Crystal; Space group; Case; Theory; Defect formation energy [eV]
6H-Ba3InIr2O9; -; neutral v_O center, O-rich; ML-DFT-r2SCAN; 2.93
Pr3SbO7; P-1; neutral v_O center, O-rich; ML-DFT-r2SCAN; 3.72
Ga2Si2SnPt21Pb4; Cmm2; neutral Ga vacancy, Ga-rich; ML-DFT-r2SCAN; 2.47
HfPdCu; P4/nmm; neutral Cu vacancy, Cu-rich; ML-DFT-r2SCAN; 1.28
low-temperature 4H-strontium manganese trioxide; -; neutral v_O center, O-rich; ML-DFT-r2SCAN; 2.96
Sc3Pd7; C2/m; neutral v_Sc center, Sc-rich; ML-DFT-r2SCAN; 3.71
GdIrO3; Imm2; neutral v_O center, O-rich; ML-DFT-r2SCAN; 3.41
strontium orthogermanate; I4/mmm; neutral v_O center, O-rich; ML-DFT-r2SCAN; 5.07
Li2ZnSnS4; I-4; neutral v_Li center, Li-rich; ML-DFT-r2SCAN; 3.92
Au2Ta4N3; P63/mmc; neutral Au vacancy, Au-rich; ML-DFT-r2SCAN; 0.90
KCoGa4; Pmma; neutral v_Co center, Co-rich; ML-DFT-r2SCAN; 0.86
NiZrTeO6; P-31c; neutral v_O center, O-rich; ML-r2SCAN+U; 3.04